# Learned estimates of DFT results for real and hypothetical materials (not first-principles results)

Within ML-r2SCAN+rVV10, C7H12Cl3CuNO (P-1) is found to have a valence-band hole effective mass of 12 m₀.

Within ML-evGW0, CdLa3Li9As8 (Pbcn) is found to have a predicted electronic band gap of 1.1 eV.

LaMgFe4 (F-43m) was studied in ML-DFT-r2SCAN, where its E_form equals 0.2 eV per atom.

Within ML-DFT-HSE06, Cu vacancy in CuMg3P2Te2 (P-4m2) (remark: further charges may be stable) is found to have an acceptor ionization energy (0/−) of 0.1 eV.